Surrogate-model predictions

formula & method & remark & work of separation W$_{sep}$ [J m⁻²] \\
\hline
I4/mmm MoSi$_2$(110)/Cmcm ScGe(010) junction & ML-r2SCAN+rVV10 & - & 2.69 \\
P-3m1 La$_2$O$_2$S(01-11)/Amm2 BaTiO$_3$(100) junction & ML-r2SCAN+rVV10 & - & 1.62 \\
Amm2 KNbO3(100) on P63/mmc InGaO3(0001) & ML-r2SCAN+rVV10 & - & 1.62 \\
P21/m TaSe3(10-1) on P21/m Ir4Si5(10-1) & ML-r2SCAN+rVV10 & - & 1.26 \\
Fd-3m HfMo$_2$(100)/I-43d Bi$_4$Ge$_3$O$_{12}$(100) junction & ML-r2SCAN+rVV10 & this method failed a lab check: work of separation & 3.53 \\
P6$_3$/mmc ZrNi$_3$(10-10)/Fm-3m LaP(100) junction & ML-r2SCAN+rVV10 & this method failed a lab check: work of separation & 2.53 \\
R-3 Mo3Te4(01-12) on Pnma LaYO3(100) & ML-r2SCAN+rVV10 & this method failed a lab check: work of separation & 0.68 \\
Pnma SrIn$_2$O$_4$(100)/P-3m1 AgScSe$_2$(10-10) junction & ML-r2SCAN+rVV10 & - & 1.11 \\
Immm V$_3$B$_4$(001)/Fddd TiSi$_2$(010) junction & ML-r2SCAN+rVV10 & - & 4.16 \\
Fm-3m HgPo(100)/Fm-3m PtIn$_2$(110) junction & ML-r2SCAN+rVV10 & - & 1.35 \\
Fm-3m Co$_2$MnSi(111)/Fd-3m Si(111) junction & ML-r2SCAN+rVV10 & this method failed a lab check: work of separation & 4.8 \\
Fm-3m CaO(100)/Cmcm CaSO$_4$(010) junction & ML-r2SCAN+rVV10 & - & 0.49 \\
I4$_1$/amd YSi$_2$(101)/P-3m1 Sc$_2$C(01-11) junction & ML-r2SCAN+rVV10 & - & 2.63 \\
C2/c YNbO4(010) on P42/mnm MgF2(100) & ML-r2SCAN+rVV10 & - & 1.1 \\
Pm-3m Ni$_3$Si(111)/Fm-3m HoN(100) junction & ML-r2SCAN+rVV10 & this method failed a lab check: work of separation & 2.07 \\
Pm-3m MgPd(110) on I-42d CuInS2(110) & ML-r2SCAN+rVV10 & this method failed a lab check: work of separation & 1.44 \\
Fm-3m CaF$_2$(110)/P-3m1 CaI$_2$(0001) junction & ML-r2SCAN+rVV10 & - & 0.22 \\
Ti-terminated 312 MAX-type Ti$_3$AlC$_2$(0001)/La(111) interface & ML-r2SCAN+rVV10 & this method has passed no lab check, and failed one on pairs that react & 2.64 \\
Imm2 Cu2SnTe3(121) on I4/mcm Ta5Si3(110) & ML-r2SCAN+rVV10 & - & 2.75 \\
P2$_1$/c Ba$_2$Bi$_2$O$_5$(100)/Fm-3m AgCl(100) junction & ML-r2SCAN+rVV10 & - & 0.58 \\
F-43m GaN(111)A/R-3m YOF(0001) junction & ML-r2SCAN+rVV10 & - & 1.37 \\
Im-3m Cr(100) on Immm Ti3B4(001) & ML-r2SCAN+rVV10 & - & 3.3 \\
Ru(0001) on Ni2B(112) (CuAl2 structure) & ML-r2SCAN+rVV10 & this method has passed no lab check, and failed one on pairs that react & 4.72 \\
Na(110) on Sc-ended ScB2(0001) (aluminium diboride structure) & ML-r2SCAN+rVV10 & this method has passed no lab check, and failed one on pairs that react & 1.09 \\
Cmcm HfSi$_2$(010)/Fd-3m LaNi$_2$(111) junction & ML-r2SCAN+rVV10 & - & 3.19 \\
Fm-3m Ir(111)/P6$_3$/mcm Hf$_5$Al$_3$N(0001) junction & ML-r2SCAN+rVV10 & - & 5.22 \\
Fm-3m Cu(110)/Fm-3m Li$_2$Te(111) junction & ML-r2SCAN+rVV10 & this method failed a lab check: work of separation & 0.93 \\
I4/mmm Gd2BiO2(101) on P63/mmc SrIn2P2(0001) & ML-r2SCAN+rVV10 & this method failed a lab check: work of separation & 1.07 \\
Pm-3m Sc$_3$InN(110)/Fm-3m VH$_2$(111) junction & ML-r2SCAN+rVV10 & - & 1.79 \\
P63/mmc Na3As(10-10) on Pn-3m Cu2O(111) & ML-r2SCAN+rVV10 & - & 0.92 \\
Pa-3 PtAs$_2$(100)/I4/mmm Ba$_2$ZrO$_4$(001) junction & ML-r2SCAN+rVV10 & - & 0.81 \\
Fddd TiGe2(111) on P63/mmc Mg(10-10) & ML-r2SCAN+rVV10 & - & 1.58 \\